# A fitted model's guesses for known or invented materials (not calculations)

We ran ML-r²SCAN on Au2GeP3 (P2/c, monoclinic) and found that its elastic modulus is 101 GPa. When O7PbSm2Zr (Ama2, orthorhombic) is calculated with ML-r²SCAN, the elastic modulus is 192 GPa. When Er2Ir2Zr (I4/m, tetragonal) is calculated with ML-r²SCAN, the elastic modulus is 83 GPa. When Mo2O6Zr (Pnma, orthorhombic) is calculated with ML-r²SCAN+U, the elastic modulus is 269 GPa. When LuO3Zn (Cmc21, orthorhombic) is calculated with ML-r²SCAN, the elastic modulus is 124 GPa. When Co2Mg4Mn4Y5Zn (P4/mmm, tetragonal) is calculated with ML-r²SCAN, the elastic modulus is 90 GPa. When Co8Pt (I4/mmm) is calculated with ML-r²SCAN, the elastic modulus is 266 GPa. When As2H4Pt3Sc10Se8 (F-43m, cubic) is calculated with ML-r²SCAN, the elastic modulus is 100 GPa. We ran ML-r²SCAN on C3Cr2Tm2 (C2/m, monoclinic) and found that its elastic modulus is 215 GPa. We ran ML-r²SCAN on YIrTeSe2 (Pnma) and found that its elastic modulus is 110 GPa. We ran ML-r²SCAN on Al4NiSmTh (Pbam, orthorhombic) and found that its elastic modulus is 154 GPa. We ran ML-r²SCAN on BaLaSb (I4/mmm) and found that its elastic modulus is 46.4 GPa. We ran ML-r²SCAN on As7Cu12U2 (P-6, hexagonal) and found that its elastic modulus is 107 GPa. When Cu4Ga8Sb (I4/mmm, tetragonal) is calculated with ML-r²SCAN, the elastic modulus is 66 GPa. We ran ML-r²SCAN on BaCo4La8 (I4/m, tetragonal) and found that its elastic modulus is 22.2 GPa. When Cs2AuGa6 (I4/mmm) is calculated with ML-r²SCAN+rVV10, the elastic modulus is 44.2 GPa. We ran ML-r²SCAN on Ba3Fe4O12 (Im-3m, cubic) and found that its elastic modulus is 213 GPa. We ran ML-r²SCAN on Ta2Pt3 (P4/nmm) and found that its elastic modulus is 253 GPa. When AlInMg2Rh8Zn4 (P-6m2, hexagonal) is calculated with ML-r²SCAN, the elastic modulus is 191 GPa. We ran ML-r²SCAN on N3ScV3Zr2 (Pmmn, orthorhombic) and found that its elastic modulus is 319 GPa. When Hf2Ti14Al7GaCu2P6 (P3m1) is calculated with ML-r²SCAN+rVV10, the elastic modulus is 215 GPa. When P3STh4 (R-3m, rhombohedral) is calculated with ML-r²SCAN, the elastic modulus is 137 GPa. When Au3PdRu2Ta3 (P1, triclinic) is calculated with ML-r²SCAN, the elastic modulus is 191 GPa. We ran ML-r²SCAN+rVV10 on La9O5Sb5 (P4/n, tetragonal) and found that its elastic modulus is 88 GPa.